Neural-network predictions (not first-principles results).

| formula | symmetry | case | functional | result |
|---|---|---|---|---|
| zinc nitride (ZnN) | R-3m | (0001)-oriented surface | an ML model of the study of adsorption in HSE06 (starting from r2SCAN's structures) | HSE06 adsorption energy of CO -0.56 eV |
| hafnium niobium carbide (HfNb8C7) | R-3m | (10-11)-oriented surface | ML-RPBE | RPBE adsorption energy of H -0.93 eV |
| niobium sulfide (Nb3S4) | Cmmm | (021)-oriented surface | ML-RPBE | RPBE adsorption energy of H 0.16 eV |
| manganese iron germanide (Mn2FeGe3) | Cmmm | (001)-oriented surface | an ML model of the study of adsorption in HSE06 (starting from r2SCAN's structures) | hydrogen adsorption energy calculated with the HSE06 hybrid functional -0.93 eV |
| BaMg4Ge3 | P4/mmm | (102) surface | ML-RPBE | RPBE adsorption energy of Cl -1.83 eV |
| iron cobalt silicide (Fe2Co5Si) | R-3m | (10-14)-oriented surface | ML-RPBE | RPBE adsorption energy of H -0.50 eV |
| barium molybdenum oxide (BaMoO3) | Imma | (101)-oriented surface | ML-RPBE | energy of adsorption of NH2 (GGA-RPBE) -1.04 eV |
| Ag10AsRh7SeS16 | Fdd2 | (001) surface | ML-RPBE | RPBE adsorption energy of H -0.20 eV |
| intermetallic K3InSn | Cmc2_1 | (100)-oriented surface | an ML model of the study of adsorption in HSE06+D4 (starting from r2SCAN's structures) | adsorption energy ΔE_S calculated with HSE06+D4 -1.91 eV |
| zinc indium telluride (Zn3In2Te6) | Cm | (010)-oriented surface | ML-RPBE | RPBE adsorption energy of H 0.74 eV |
| molybdenum nickel boride (Mo3Ni20B6) | Imm2 | (101)-oriented surface | ML-BEEF-vdW, on RPBE's structures | adsorption energy ΔE_ads of CO calculated with the BEEF-vdW functional -1.67 eV |
| Sb3O4Cl | P2/c | (012)-oriented surface | an ML model of the study of adsorption in HSE06 (starting from r2SCAN's structures) | HSE06 adsorption energy of CO -0.05 eV |
| intermetallic Ba6Sr4Zn5Pt5 | R3m | (0001)-oriented surface | ML-RPBE | RPBE adsorption energy of H -0.35 eV |
| bismuth orthoniobate (BiNbO4) | P2_1/c | (100)-oriented surface | an ML model of the study of adsorption in HSE06 (starting from r2SCAN's structures) | HSE06 adsorption energy of HCOO 0.57 eV |
| intermetallic Ir3Zn | P6_3/mmc | (10-11)-oriented surface | ML-RPBE | RPBE adsorption energy of H -0.38 eV |
| intermetallic ScTa4Fe5 | P4/mmm | (112)-oriented surface | an ML model of the study of adsorption in HSE06 (starting from r2SCAN's structures) | hydrogen adsorption energy calculated with the HSE06 hybrid functional -1.11 eV |